Rb2O2 (Immm) by ML-DFT-r2SCAN (remark: without LO-TO splitting) → highest-frequency Γ mode without LO–TO splitting 816 cm⁻¹
Hf4La2SnO12 (I4/mmm) by ML-DFT-HSE06 (remark: without LO-TO splitting) → highest-frequency Γ mode without LO–TO splitting 797 cm⁻¹
Ti4GeAs7 (Pm) by ML-DFT-r2SCAN (remark: without LO-TO splitting) → highest-frequency Γ mode without LO–TO splitting 314 cm⁻¹
ScLiO2 (R-3m) by ML-DFT-r2SCAN (remark: without LO-TO splitting) → highest-frequency Γ mode without LO–TO splitting 583 cm⁻¹
GaTi2B (P6_3/mmc) by ML-DFT-r2SCAN (remark: without LO-TO splitting) → highest-frequency Γ mode without LO–TO splitting 635 cm⁻¹
InLa3S6 (Pca2_1) by ML-DFT-r2SCAN (remark: without LO-TO splitting) → highest-frequency Γ mode without LO–TO splitting 344 cm⁻¹
Al3Ti4Si (P4/mmm) by ML-DFT-r2SCAN (remark: without LO-TO splitting) → highest-frequency Γ mode without LO–TO splitting 404 cm⁻¹
MnHfAs2O8 (I-4m2) by ML-r2SCAN+U (remark: without LO-TO splitting) → highest-frequency Γ mode without LO–TO splitting 925 cm⁻¹
Ga2MgO4 (P6_3) by ML-r2SCANh (remark: without LO-TO splitting) → highest-frequency Γ mode without LO–TO splitting 792 cm⁻¹
FeC4 (Pnnm) by ML-DFT-r2SCAN (remark: without LO-TO splitting) → highest-frequency Γ mode without LO–TO splitting 1449 cm⁻¹
Pd2ZrO6 (P42/nmc) by ML-DFT-HSE06 (remark: without LO-TO splitting) → highest-frequency Γ mode without LO–TO splitting 743 cm⁻¹
LuYSb2Te6 (C2) by ML-r2SCAN+rVV10 (remark: without LO-TO splitting) → highest-frequency Γ mode without LO–TO splitting 173 cm⁻¹